Q: What does ML-r2SCAN give for MgBi5Ga (P4/mmm)?
A: The Fermi-level density of states is 0.475 per eV per atom.

Task: estimate the ML-r2SCAN result for LaScAs2 (R-3m).
Answer: Fermi-level density of states 0.082 per eV per atom

Q: What does ML-r2SCAN give for MgAl2B2RhAu (Cmcm)?
A: The Fermi-level density of states is 0.224 per eV per atom.

Q: What does ML-r2SCAN+U+rVV10 give for Cs3V2Br8 (C2/m)?
A: The Fermi-level density of states is 0.531 per eV per atom.

Q: What does ML-r2SCAN give for Li2MnTi3Se8 (R-3m)?
A: The Fermi-level density of states is 0.287 per eV per atom.

Q: What does ML-r2SCAN give for Sr2Ni3Mg2 (C2/m)?
A: The Fermi-level density of states is 0.601 per eV per atom.

Q: What does ML-r2SCAN give for Ba15Ca5In8As4 (Pbam)?
A: The Fermi-level density of states is 0.330 per eV per atom.

Task: estimate the ML-r2SCAN result for MnIr6Ga5 (Cmmm).
Answer: Fermi-level density of states 0.162 per eV per atom

Task: estimate the ML-r2SCAN result for TlMnUS3 (Cmcm).
Answer: Fermi-level density of states 0.239 per eV per atom

Q: What does ML-r2SCAN give for ScTiRuIr2 (P-1)?
A: The Fermi-level density of states is 0.529 per eV per atom.

Q: What does ML-r2SCAN give for Ir4GaGe3 (Pm)?
A: The Fermi-level density of states is 0.523 per eV per atom.

Q: What does ML-r2SCAN give for Y3La3Fe (Cmcm)?
A: The Fermi-level density of states is 1.06 per eV per atom.

Task: estimate the ML-r2SCAN result for Sr2Ir3O9 (Im-3).
Answer: Fermi-level density of states 0.300 per eV per atom

Q: What does ML-r2SCAN give for K2Sc4Cu3Ag2 (R-3m)?
A: The Fermi-level density of states is 0.711 per eV per atom.

Q: What does ML-r2SCAN give for ScNbBC (Cmcm)?
A: The Fermi-level density of states is 0.387 per eV per atom.

Q: What does ML-r2SCAN+rVV10 give for As3Sb4 (P42/n)?
A: The Fermi-level density of states is 0.275 per eV per atom.

Q: What does ML-r2SCAN give for Hf2Ru3Pt (R-3m)?
A: The Fermi-level density of states is 0.711 per eV per atom.

Q: What does ML-r2SCAN give for RaLaSn2 (P321)?
A: The Fermi-level density of states is 0.468 per eV per atom.

Q: What does ML-r2SCAN give for Hf2Rh3Tc2 (C2/m)?
A: The Fermi-level density of states is 0.74 per eV per atom.

Task: estimate the ML-r2SCAN result for Pd3Al4In (Immm).
Answer: Fermi-level density of states 0.275 per eV per atom

Task: estimate the ML-r2SCAN result for La2Au2Cd (P4/mbm).
Answer: Fermi-level density of states 0.83 per eV per atom

Q: What does ML-r2SCAN give for Zr3NiRhIrAl3 (R-3m)?
A: The Fermi-level density of states is 0.508 per eV per atom.

Q: What does ML-r2SCAN give for Zr2Ti3Ir (P63/mmc)?
A: The Fermi-level density of states is 1.12 per eV per atom.

Q: What does ML-r2SCAN give for LaSbSiN (P4/nmm)?
A: The Fermi-level density of states is 0.254 per eV per atom.

Task: estimate the ML-r2SCAN result for LaSc3Al8 (P3m1).
Answer: Fermi-level density of states 0.616 per eV per atom

Task: estimate the ML-r2SCAN result for Ba3BiRu2O9 (P-3m1).
Answer: Fermi-level density of states 0.190 per eV per atom

Task: estimate the ML-r2SCAN result for Ni5Cu2Sn (I4/mmm).
Answer: Fermi-level density of states 0.662 per eV per atom

Q: What does ML-r2SCAN give for Sr2Y2InSi4Ni2 (P4mm)?
A: The Fermi-level density of states is 0.412 per eV per atom.

Q: What does ML-r2SCAN give for TaW2 (P4/mmm)?
A: The Fermi-level density of states is 0.391 per eV per atom.

Task: estimate the ML-r2SCAN+rVV10 result for Ba2Er4SnGe2P9 (Cmce).
Answer: Fermi-level density of states 0.136 per eV per atom

Q: What does ML-r2SCAN+rVV10 give for Ba2MgScSe5 (Cmc21)?
A: The Fermi-level density of states is 0.527 per eV per atom.

Task: estimate the ML-r2SCAN result for Sr2Pd4InAl3 (P-4m2).
Answer: Fermi-level density of states 0.486 per eV per atom